Estimated by a model fitted to DFT

formula & functional & ideal work of separation [J/m²] \\
\hline
P3̄1m CdAs₂O₆(101̄0) deposited on Fm3̄m BaTe(100) & estimated r2SCAN+rVV10 & 0.94 \\